Machine-learning estimates, not calculations

Formula, System, Functional, Remark, Result
wurtzite GaN, single Ni interstitial paired with one Cd atom in place of a host Ga atom at nearest-neighbour distance, estimated HSE06, shallow levels aren't counted, transition level for 0/-1 relative to the VBM 2.4 eV
polar orthorhombic HfO2, F_i-Ni_i complex, surrogate HSE06, shallow levels aren't counted, thermodynamic +3/+2 level above the valence band 1.08 eV
4H-SiC, F interstitial directly beside Y on the C sublattice, surrogate HSE06, -, binding energy (positive if they attract) (Y_C(+2) + F_i(+1) → Y_C–F_i(+3)) 1.59 eV